HfGe2 on β-Ga2O3(001) / ML-r2SCAN with HSE06 band edges (remark: this method failed a lab check) / electron injection barrier -0.04 eV
VSi$_2$/AlGaN$_2$ (000$\bar{1}$) / ML-r2SCAN with HSE06 band edges (remark: this method failed a lab check) / electron injection barrier 0.80 eV
TiZn$_3$/ZnO (000$\bar{1}$) / ML-r2SCAN with HSE06 band edges (remark: this method failed a lab check) / electron injection barrier 0.25 eV
CoZn$_{13}$/AlN (000$\bar{1}$) / ML-r2SCAN with HSE06 band edges (remark: this method failed a lab check) / electron injection barrier 3.25 eV
Mo3Ga on ZnO(000-1) / ML-r2SCAN with HSE06 band edges (remark: this method failed a lab check) / electron injection barrier 0.06 eV
ScZn$_{12}$/GaN (0001) / ML-r2SCAN with HSE06 band edges (remark: this method failed a lab check) / electron injection barrier 1.11 eV
YB2 on CdZnTe2(001) / ML-r2SCAN with HSE06 band edges (remark: this method failed a lab check) / electron injection barrier 0.50 eV
Pt/diamond (001) / ML-r2SCAN with HSE06 band edges (remark: this method failed a lab check) / electron injection barrier 4.43 eV
Ti2AlC on Ge(001) / ML-r2SCAN with HSE06 band edges (remark: this method failed a lab check) / electron injection barrier 0.43 eV
PtBi$_2$/SiGe (110) / ML-r2SCAN with HSE06 band edges (remark: this method failed a lab check) / electron injection barrier 0.81 eV
Ti3Ir on InGaP2(001) / ML-r2SCAN with HSE06 band edges (remark: this method failed a lab check) / electron injection barrier 0.74 eV
V$_3$Sn/Ge (110) / ML-r2SCAN with HSE06 band edges (remark: this method failed a lab check) / electron injection barrier 0.56 eV
HfAl$_3$/diamond (001) / ML-r2SCAN with HSE06 band edges (remark: this method failed a lab check) / electron injection barrier 4.14 eV
ScSe/BeTe (001) / ML-r2SCAN with HSE06 band edges (remark: this method failed a lab check) / electron injection barrier 1.84 eV
Au$_3$In/AlGaAs$_2$ (001) / ML-r2SCAN with HSE06 band edges (remark: this method failed a lab check) / electron injection barrier 1.14 eV
LaH$_2$/Si (111) / ML-r2SCAN with HSE06 band edges (remark: this method failed a lab check) / electron injection barrier 0.23 eV